Machine-learning estimates, not calculations

At the ML-estimated r²SCAN+rVV10 level, Pm-3n Nb3Te(100) on P63/mmc NiSb(10-10) shows an interfacial work of separation of 2.61 J/m2.
At the ML-estimated r²SCAN+rVV10 level, cubic LuMg (100) grown on fcc Pd (100) shows an interfacial work of separation of 4.83 J/m2.
According to ML-estimated r²SCAN+rVV10, I41/amd Sn(110) on P-3m1 BaMg2As2(0001) (remark: this method failed a lab check: work of separation) has an interfacial work of separation of 0.69 J/m2.
At the ML-estimated r²SCAN+rVV10 level, α-Ga (100) grown on AuCu3-type TmIn3 (100) shows an interfacial work of separation of 1.68 J/m2.